Learned estimates of DFT results for materials that may not exist.

Calculations on Hᵢ in Na₂HgO₂ (I4/mmm) (in the growth regime where the defect forms most readily) with ML-r2SCAN with HSE06 band edges (remark: further charges may be stable) yield a defect formation energy at mid-gap of 0.84 eV.

Calculations on N_S in BeCd₃S₄ (P-43m) with an ML model of the study of a defect (r2SCAN+rVV10, against HSE06's band edges) (remark: further charges may be stable) yield a mid-gap defect formation energy in the most favourable chemical-potential limit of 2.84 eV.